Approximate values from a learned model for real and hypothetical materials (not first-principles results):

Q: What does ML-HSE06 + SOC give for the junction between SiGe (Ge fraction 0.34375) and Al0.125Ga0.875As0.4375P0.5625 grown on Si0.5Ge0.5(001) (remark: this method failed a lab check)?
A: The electron barrier from the first layer into the second is 0.4 eV.

Task: estimate the ML-r2SCAN+rVV10 result for ZnSnHgGeAs4 [Fmm2] (remark: without LO-TO splitting).
Answer: highest zone-center phonon 268 cm⁻¹

Task: estimate the ML-r2SCAN result for PdCu on Cd2SeTe(001).
Answer: interface energy 0.5 J/m²

Q: What does ML-r2SCAN give for a (0001)-oriented aluminum metaborate surface [P63/m]?
A: The surface energy is 0.3 J/m².

Q: What does ML-r2SCAN give for H2La4Zn3Sn3O16 [P2]?
A: The formation energy is -2.4 eV per atom.

Q: What does ML-r2SCAN give for V2Co12Ni4BS3 [Amm2]?
A: The formation energy is -0.2 eV per atom.

Task: estimate the ML-r2SCAN result for amorphous Au83Si9Ti8 alloy (remark: a learned potential made the glass).
Answer: formation energy -0.2 eV/atom

Task: estimate the ML-r2SCAN with HSE06 band edges result for β-Ga2O3(001) covered by TaCr2 (remark: this method failed a lab check).
Answer: electron barrier 0.1 eV

Q: What does ML-r2SCAN+rVV10 give for Ca2BeAsP [P-3m1]?
A: The hole mass is 0.4 m_e.

Q: What does ML-r2SCAN give for Al9Ga9Fe4 [P-4m2]?
A: The mean linear thermal expansion at 300 K is 14 ppm/K.

Task: estimate the ML-r2SCAN with HSE06's shift result for amorphous Si82Sn18 oxide (remark: a learned potential made the glass; this method failed a lab check).
Answer: predicted Tauc gap 4.9 eV

Task: estimate the ML-HSE06 on a learned potential's paths result for Be diffusion via vacancies in Lu4Be3O9 [R-3m] (ion charge: 2, path: the easiest).
Answer: migration barrier 1.6 eV